Estimates from a network trained on simulations for known or invented materials (not calculations):

Calculations on a-Si18.5La17.8O63.7 with ML-r2SCAN+rVV10 (remark: a learned potential made the glass) yield a formation energy of -3.43 eV/atom.

With ML-r2SCAN with HSE06's shift, we obtain for a-Si20.7Ti12.7O66.7 (remark: a learned potential made the glass; this method failed a lab check) an estimated Tauc gap of 4.70 eV.

Calculations on Tl4WO5 in C222 with ML-r2SCAN meta-GGA yield an estimated band gap of 2.38 eV.

Calculations on the (001) surface of Sr2VSbO7 in Pnma with ML-r2SCAN+rVV10 yield an ionization potential of 6.13 eV.

Calculations on Er2Ir3Ga10 in P4/m with ML-r2SCAN meta-GGA (remark: 4f levels left out) yield an estimated band gap of 0.00 eV.

Calculations on tungsten-zirconium-boron metallic glass (71 at.% W, 10 at.% Zr and 19 at.% B) with ML-r2SCAN meta-GGA (remark: a learned potential made the glass; the modulus is about 15% above a fully relaxed glass's) yield a Young's modulus of 227 GPa.

Calculations on the (20-21) surface of PtLuP in P-6m2 with ML-r2SCAN meta-GGA yield a work function of 3.97 eV.

With ML-r2SCANh, we obtain for Sr2NH (strontium nitride hydride) in R-3m an estimated band gap of 2.71 eV.

Calculations on Al4CoZrSr2 in Amm2 with ML-r2SCAN meta-GGA yield a plasma frequency of 2.65 eV.

With ML-r2SCAN+rVV10, we obtain for tetragonal YSi2(001)/CdAs2(100) (remark: this method failed a lab check) a work of separation of 1.00 J/m².

With ML-r2SCAN+rVV10, we obtain for amorphous Ta42Si40Al18 oxide (remark: a learned potential made the glass) a density of 4.70 g/cm³.

Calculations on the (010) surface of Ba3CCl2 in Fddd with ML-r2SCAN+rVV10 yield a surface energy of 0.37 J/m².

With ML-r2SCAN meta-GGA, we obtain for Ca4Zr3Bi8Pt in C2/m a plasma frequency of 2.97 eV.

With ML-r2SCAN meta-GGA, we obtain for Sc6Rb2S9 in P-31m an estimated band gap of 0.00 eV.

With an ML model of a dielectric-dependent hybrid with spin–orbit coupling, we obtain for the β-(In0.25Ga0.75)2O3/β-(In0.125Ga0.875)2O3 interface (substrate: β-Al0.75Ga1.25O3(010)) (remark: this method failed a lab check) a hole barrier from the first layer into the second of 0.10 eV.

With ML-r2SCAN meta-GGA, we obtain for La3Ru in Pnma a bulk modulus of 37.1 GPa.

With ML-r2SCAN meta-GGA, we obtain for TiPd4Zn5 in P4/mmm a plasma frequency of 4.40 eV.

Calculations on OsYNaH6 in F-43m with ML-r2SCAN meta-GGA yield a hole mass of 13.1 m_e.

With ML-r2SCAN meta-GGA, we obtain for Li and Mo on each other's sites in Li6MoO6 in R-3m (charge: 0) an energy to exchange two nearby atoms of 3.57 eV.

Calculations on a-Al20.1Ta12.1Ti2.4O65.3 with ML-r2SCAN with HSE06's shift (remark: a learned potential made the glass; this method failed a lab check) yield an estimated Tauc gap of 4.58 eV.

Calculations on TiAlScBeO6 in Pna21 with ML-r2SCAN meta-GGA yield an electronic permittivity by r2SCAN of 4.30.

Calculations on amorphous cobalt-boron-carbon (59 at.% Co, 31 at.% B and 10 at.% C) with ML-r2SCAN meta-GGA (remark: a learned potential made the glass) yield a formation energy of 0.08 eV/atom.

Calculations on amorphous Ge16Te67Se17 with ML-r2SCAN+rVV10 (remark: a learned potential made the glass) yield a formation energy of 0.04 eV/atom.

Calculations on amorphous Ti76W19Si5 oxide with ML-r2SCAN+rVV10 (remark: a learned potential made the glass) yield a Young's modulus of 89 GPa.